# Predictions of a model fitted to DFT for known or invented materials

We ran ML-r²SCAN on the TiRe/AlN(0001) interface and found that its interfacial energy per unit area (γ_int) is 2.54 J/m^2.
We ran ML-HSE on cubic Fr2RbYF6 in Fm-3m, cubic and found that its estimated bandgap is 8.00 eV.
We ran ML-r²SCAN on orthorhombic TiC(0 0 1) surface in Pnma, orthorhombic and found that its work function φ is 4.14 eV.
We ran an ML model of a dielectric-dependent hybrid with spin–orbit coupling on the LaSc0.5Al0.5O3/Ca0.5Sr0.5TiO3 heterojunction, (001) orientation, at the in-plane lattice constant of NdScO3 (remark: this method failed a lab check) and found that its valence band step from Sr0.5Ca0.5TiO3 to LaAl0.5Sc0.5O3 is -0.30 eV.
We ran ML-HSE on rhombohedral Li3AtMnN3(10-11) surface in R-3, rhombohedral (from the bulk band edges) and found that its VBM depth below vacuum is 5.01 eV.
We ran ML-r2SCAN+rVV10 on Sb(0001) on C(111) (diamond type) (remark: this method failed a lab check) and found that its work of separation (WoS) is 0.29 J/m^2.
When aluminum containing dissolved indium at 650 kelvin is calculated with ML-r²SCAN, the intergranular segregation free energy is -0.50 eV.
We ran ML-r²SCAN on RbLi3Se2 in C2/m and found that its high-frequency dielectric constant is 3.71.
We ran ML-r2SCAN+rVV10 on monoclinic Rb2TlYCl6 in P21/c, monoclinic and found that its effective mass of a hole (m*h) is 1.71 m_0.
When monoclinic C10H9BrCuN2O5 in C2/m, monoclinic is calculated with ML-r2SCAN+rVV10, the formation energy per atom is -0.34 eV atom⁻¹.
When the ScAs(100)/cubic PbTiO3(100) interface is calculated with ML-r2SCAN+rVV10 with HSE06 band edges (remark: this method failed a lab check), the n-type Schottky barrier height is 0.20 eV.
When Cu2CdGeTeS3 in Cm is calculated with ML-r²SCAN, the high-frequency dielectric constant is 9.6.